bcc Pd, single tin impurity atom
functional: ML-DFT-r2SCAN
heat of solution with respect to the pure elemental solute: -2.0 eV

Ta in Im-3m, single tin impurity atom
functional: ML-DFT-r2SCAN
heat of solution with respect to the pure elemental solute: -0.4 eV